Surrogate-model predictions

ML-predicted r2SCAN+rVV10 gives Pm-3m RuAl(100) on R-3m CaCN2(11-20) (remark: this method failed a lab check: work of separation) a work of interfacial separation of 1.55 J m-2.
ML-predicted r2SCAN+rVV10 gives Fe(110) on VC(001) (rock salt structure) (remark: this method has passed no lab check, and failed one on pairs that react) a work of separation (WoS) of 3.73 J m-2.
ML-predicted r2SCAN+rVV10 predicts that Zr3O(10-11)/TaP(103) has a work of interfacial separation of 3.2 J m-2.
ML-predicted r2SCAN+rVV10 gives Fm-3m ScB12(100) on R-3m Ti5Al2C3(0001) a work of interfacial separation of 5.05 J m-2.
ML-predicted r2SCAN+rVV10 predicts that Sn(110)/NiSi(111) has a work of interfacial separation of 2.22 J m-2.
ML-predicted r2SCAN+rVV10 gives V6Si5(011)/MnAs(10-10) a work of interfacial separation of 2.21 J m-2.
ML-predicted r2SCAN+rVV10 gives BaMg2As2(10-11)/Y3GaO6(110) a work of interfacial separation of 1 J m-2.
ML-predicted r2SCAN+rVV10 gives Fm-3m KH(110) on P-4m2 AlInP2(112) [zincblende (110)] a work of interfacial separation of 1.32 J m-2.
ML-predicted r2SCAN+rVV10 gives Ta2N(11-2-1)/TiSb2(110) a work of interfacial separation of 2.68 J m-2.
ML-predicted r2SCAN+rVV10 gives P6222 TaGe2(10-11) on C2/m Pt3Si(110) a work of interfacial separation of 3.15 J m-2.
ML-predicted r2SCAN+rVV10 gives the Li(110)/PtCoO2(01−12) interface (remark: this method has passed no lab check, and failed one on pairs that react) a work of separation (WoS) of 2.65 J m-2.
ML-predicted r2SCAN+rVV10 gives Pm-3m TmIn3(111) on I41md TaP(001) a work of interfacial separation of 3.38 J m-2.
ML-predicted r2SCAN+rVV10 predicts that GdAlO3(100)/Te(10-10) has a work of interfacial separation of 0.32 J m-2.
ML-predicted r2SCAN+rVV10 predicts that YOF(0001)/Cs2GeF6(111) has a work of interfacial separation of 0.24 J m-2.
ML-predicted r2SCAN+rVV10 gives Pm-3m TmTl(111) on P-6m2 ZrTe(10-11) a work of interfacial separation of 1.98 J m-2.
ML-predicted r2SCAN+rVV10 gives C2/m CoGe(100) on Cmcm HfSi2(010) a work of interfacial separation of 3.81 J m-2.
ML-predicted r2SCAN+rVV10 gives HgIn(01-12)/FeAl6(001) a work of interfacial separation of 1.63 J m-2.
ML-predicted r2SCAN+rVV10 gives ScPt(110)/Ca2ZnN2(110) (remark: this method failed a lab check: work of separation) a work of interfacial separation of 2.13 J m-2.
ML-predicted r2SCAN+rVV10 predicts that Bi4O7(010)/Rb2P3(111) has a work of interfacial separation of 0.83 J m-2.
ML-predicted r2SCAN+rVV10 predicts that MoSi2(001)/CuAl2(110) has a work of interfacial separation of 2.28 J m-2.
ML-predicted r2SCAN+rVV10 predicts that Hf(10-10)/ZrTe(11-20) has a work of interfacial separation of 2.48 J m-2.
ML-predicted r2SCAN+rVV10 gives Mg(10-10)/NdAlO3(10-11) (remark: this method failed a lab check: work of separation) a work of interfacial separation of 1.21 J m-2.
ML-predicted r2SCAN+rVV10 gives P63/mmc Co(10-11) on Pnma SrCaGe(100) (remark: this method failed a lab check: work of separation) a work of interfacial separation of 1.58 J m-2.
ML-predicted r2SCAN+rVV10 predicts that V3Si(111)/trigonal La2O3(0001) (remark: this method failed a lab check: work of separation) has a work of interfacial separation of 2.61 J m-2.
ML-predicted r2SCAN+rVV10 gives Zr(0001) on SrMoO4(001) (scheelite structure) (remark: this method failed a lab check: a work of adhesion's change between two substrates) a work of separation (WoS) of 2.2 J m-2.
ML-predicted r2SCAN+rVV10 predicts that SrMg(100)/WS2(0001) (remark: this method failed a lab check: work of separation) has a work of interfacial separation of 1.07 J m-2.
ML-predicted r2SCAN+rVV10 gives ZrMo2(100)/GeSe(100) (remark: this method failed a lab check: work of separation) a work of interfacial separation of 3.1 J m-2.
ML-predicted r2SCAN+rVV10 gives Ta2GaC(0001)/TmTl(110) a work of interfacial separation of 3.17 J m-2.
ML-predicted r2SCAN+rVV10 gives TiB(001)/HfGeO4(001) (remark: this method failed a lab check: work of separation) a work of interfacial separation of 2.24 J m-2.
ML-predicted r2SCAN+rVV10 gives Mo2GaC(0001)/NbRu(110) a work of interfacial separation of 5.62 J m-2.
ML-predicted r2SCAN+rVV10 predicts that LaRh2(100)/Ag(111) has a work of interfacial separation of 2.32 J m-2.
ML-predicted r2SCAN+rVV10 gives Pm-3m NiAl(110) on Fm-3m La(110) a work of interfacial separation of 2.29 J m-2.